Crystal	Symmetry	Theory	Predicted VBM–CBM gap [eV]
Ru$_2$FeCa$_2$	Immm, no. 71	ML-HSE	0.00
MnN	P6$_3$/mmc, no. 194	ML-HSE	0.00